Approximate values: calculated results with some random noise added.

In approximate r²SCAN, the segregation energy (from the interior of GaN) associated with a substitutional Al impurity (Ga or In site) at the In0.25Ga0.75N/GaN(0001) interface (0.71×10¹⁴ atoms/cm²) is about -0.1 eV.
The approximate HSE number for the segregation energy (from the interior of GaAs) of a substitutional S impurity (As or P site) at the In0.5Ga0.5P/GaAs(001) interface (1.56×10¹⁴ atoms/cm²) is -0.16 eV.
The value we adopt for the approximate HSE segregation energy (from the interior of Si0.5Ge0.5) of C in place of Ge or Si at the interface of Si0.5Ge0.5 on Ge(001) (1.55×10¹⁴ per cm²) (remark: the alloy is an ordered stand-in) is about -0.01 eV.
Checked the approximate r²SCAN segregation energy (from the interior of GaAs) for Se substituting for As at the In0.25Ga0.75As/GaAs(001) heterointerface (1.56×10¹⁴ atoms/cm²) and got -0.1 eV.
Our approximate HSE estimate of the segregation energy (from the interior of GaAs) for a substitutional Mn impurity (Ga or In site) at the In0.25Ga0.75As/GaAs(001) interface (1.56×10¹⁴ atoms/cm²) is about -0.18 eV.
Note that the approximate HSE segregation energy (from the interior of Al0.25Ga0.75As) for N in place of As at the interface of Al0.25Ga0.75As on GaAs(001) (1.56×10¹⁴ per cm²) is about 0.0 eV.
Applied to S in place of P at the interface of In0.5Al0.5P on In0.5Ga0.5P(001) (0.78×10¹⁴ per cm²), approximate r²SCAN gives the segregation energy (from the interior of In0.5Ga0.5P) as about 0.02 eV.
Question: For a substitutional Bi impurity (As or P site) at the In0.5Ga0.5P/GaAs(001) interface (0.78×10¹⁴ atoms/cm²), what is the segregation energy (from the interior of GaAs) in approximate r²SCAN? Answer: 0.0 eV.
The approximate r²SCAN data give the segregation energy (from the interior of Si0.5Ge0.5) for N in place of Ge or Si at the interface of Si0.5Ge0.5 on Si(001) (1.69×10¹⁴ per cm²) (remark: another sort of site lies lower; the alloy is an ordered stand-in) as -0.3 eV.
With the approximate r²SCAN functional, the segregation energy (from the interior of Ge) for Cu in an interfacial interstitial site of the Ge-on-Si(001) heterostructure (0.84×10¹⁴ atoms/cm²) (remark: another sort of site lies lower) works out to about -0.48 eV.
Approximate r²SCAN | a substitutional S impurity (As or P site) at the In0.5Ga0.5As/InP(001) interface (0.72×10¹⁴ atoms/cm²) | segregation energy (from the interior of In0.5Ga0.5As) | about -0.02 eV
The approximate r²SCAN result for the segregation energy (from the interior of Al0.25Ga0.75N) of a substitutional Sn impurity (Al or Ga site) at the Al0.25Ga0.75N/GaN(0001) interface (2.85×10¹⁴ atoms/cm²) is -0.04 eV.
What does approximate r²SCAN give for the segregation energy (from the interior of Si) of the oxygen interstitial defect at the interface formed by Si0.5Ge0.5 on the (001) face of silicon (1.69×10¹⁴ atoms/cm²) (remark: the alloy is an ordered stand-in)? about -0.11 eV.
Our approximate r²SCAN estimate of the segregation energy (from the interior of GaAs) for a substitutional Fe impurity (Ga or In site) at the In0.5Ga0.5P/GaAs(001) interface (1.56×10¹⁴ atoms/cm²) is -0.17 eV.
With exchange and correlation described by approximate r²SCAN, the segregation energy (from the interior of Ge) for Zn in place of Ge or Si at the interface of Ge on Si(001) (1.69×10¹⁴ per cm²) is 0.09 eV.
In this work, the segregation energy (from the interior of In0.5Al0.5P) for Zn replacing Al, Ga or In at the interface of In0.5Al0.5P grown on (001) In0.5Ga0.5P (1.55×10¹⁴ atoms/cm²) at the approximate HSE level is about -0.13 eV.
